Machine-learning estimates, not calculations

crystal	space group	system	theory	remark	transition level above valence band (-1/-2) [eV]
monoclinic HfO2	P2_1/c, no. 14	Fe–O defect pair (Fe_i–O_i)	estimated HSE06	shallow levels aren't counted	4.17